Values estimated by a neural network for real and hypothetical materials (not first-principles results)

We ran ML-r2SCAN on Tl3Ru on amorphous HfO2 (remark: a learned potential made the glass) and found that its unrelaxed W_sep is 0.32 J/m^2.
When the crystalline RuTi/amorphous Al2O3 interface, interfacial oxygen 4.5 nm⁻² is calculated with ML-r2SCAN (remark: a learned potential made the glass), the unrelaxed W_sep is 3.01 J/m^2.
We ran ML-r2SCAN on the Ga3Mo/amorphous ZrO2 interface (remark: a learned potential made the glass) and found that its unrelaxed W_sep is 0.82 J/m^2.
When the Ir3Ta/amorphous ZrO2 interface is calculated with ML-r2SCAN (remark: a learned potential made the glass), the unrelaxed W_sep is 2.73 J/m^2.
We ran ML-r2SCAN on the Ga3Ni/amorphous HfSiO4 interface (remark: a learned potential made the glass) and found that its unrelaxed W_sep is 0.33 J/m^2.
We ran ML-r2SCAN on the Tl3Nb/amorphous HfO2 interface (remark: a learned potential made the glass) and found that its unrelaxed W_sep is 0.43 J/m^2.
We ran ML-r2SCAN on the crystalline Mo3Zn/amorphous ZrO2 interface (remark: a learned potential made the glass) and found that its unrelaxed W_sep is 2.39 J/m^2.
We ran ML-r2SCAN on the crystalline PdC/amorphous HfO2 interface, interfacial oxygen 4.5 nm⁻² (remark: a learned potential made the glass) and found that its unrelaxed W_sep is 2.79 J/m^2.
We ran ML-r2SCAN on the Au3Tc/amorphous SiO2 interface (remark: a learned potential made the glass) and found that its unrelaxed W_sep is 0.10 J/m^2.
When the Cr3Zr/amorphous ZrO2 interface is calculated with ML-r2SCAN (remark: a learned potential made the glass), the unrelaxed W_sep is 3.63 J/m^2.
When the crystalline HfIrC2/amorphous ZrO2 interface, interfacial oxygen 2 nm⁻² is calculated with ML-r2SCAN (remark: a learned potential made the glass), the unrelaxed W_sep is 3.91 J/m^2.
When the crystalline V3Hf/amorphous Al2O3 interface is calculated with ML-r2SCAN (remark: a learned potential made the glass), the unrelaxed W_sep is 3.93 J/m^2.
We ran ML-r2SCAN on the Mn/amorphous ZrO2 interface (remark: a learned potential made the glass) and found that its unrelaxed W_sep is 3.01 J/m^2.
We ran ML-r2SCAN on Au3Zr on amorphous ZrO2 (remark: a learned potential made the glass) and found that its unrelaxed W_sep is 2.14 J/m^2.
When MgTi on amorphous SiO2 is calculated with ML-r2SCAN (remark: a learned potential made the glass), the unrelaxed W_sep is 1.36 J/m^2.
We ran ML-r2SCAN on the Ta3Ir/amorphous Al2O3 interface (remark: a learned potential made the glass) and found that its unrelaxed W_sep is 2.98 J/m^2.
We ran ML-r2SCAN on the PbSi3/amorphous HfSiO4 interface (remark: a learned potential made the glass) and found that its unrelaxed W_sep is 0.59 J/m^2.
We ran ML-r2SCAN on the crystalline HfZrN2/amorphous ZrO2 interface (remark: a learned potential made the glass) and found that its unrelaxed W_sep is 2.41 J/m^2.
When the AgSi/amorphous HfO2 interface is calculated with ML-r2SCAN (remark: a learned potential made the glass), the unrelaxed W_sep is 1.26 J/m^2.
We ran ML-r2SCAN on the crystalline W3Tc/amorphous ZrO2 interface, interfacial oxygen 4.5 nm⁻² (remark: a learned potential made the glass) and found that its unrelaxed W_sep is 3.23 J/m^2.
We ran ML-r2SCAN on the crystalline Ta3AlN4/amorphous ZrO2 interface (remark: a learned potential made the glass) and found that its unrelaxed W_sep is 2.29 J/m^2.
We ran ML-r2SCAN on the largely disordered Cd3Ca/amorphous Al2O3 interface (remark: a learned potential made the glass) and found that its unrelaxed W_sep is 1.95 J/m^2.
We ran ML-r2SCAN on crystalline MoAlC2 on amorphous Al2O3 with 4.5 O/nm² between them (remark: a learned potential made the glass) and found that its unrelaxed W_sep is 2.42 J/m^2.
When Ta3W on amorphous Al2O3 is calculated with ML-r2SCAN (remark: a learned potential made the glass), the unrelaxed W_sep is 3.08 J/m^2.
We ran ML-r2SCAN on the Os3Nb/amorphous HfO2 interface, interfacial oxygen 7 nm⁻² (remark: a learned potential made the glass) and found that its unrelaxed W_sep is 2.84 J/m^2.
When the crystalline Mo3BeC4/amorphous Al2O3 interface is calculated with ML-r2SCAN (remark: a learned potential made the glass), the unrelaxed W_sep is 1.12 J/m^2.
We ran ML-r2SCAN on the Os3Sc/amorphous HfO2 interface (remark: a learned potential made the glass) and found that its unrelaxed W_sep is 3.53 J/m^2.
We ran ML-r2SCAN on largely disordered RuY on amorphous ZrO2 (remark: a learned potential made the glass) and found that its unrelaxed W_sep is 4.61 J/m^2.
We ran ML-r2SCAN on the crystalline Zr3MoC4/amorphous HfO2 interface (remark: a learned potential made the glass) and found that its unrelaxed W_sep is 1.80 J/m^2.
When the Ir3Ba/amorphous HfSiO4 interface is calculated with ML-r2SCAN (remark: a learned potential made the glass), the unrelaxed W_sep is 1.39 J/m^2.
When the Sb3Pb/amorphous HfSiO4 interface is calculated with ML-r2SCAN (remark: a learned potential made the glass), the unrelaxed W_sep is 0.20 J/m^2.
We ran ML-r2SCAN on the Mo3V/amorphous SiO2 interface (remark: a learned potential made the glass) and found that its unrelaxed W_sep is 1.89 J/m^2.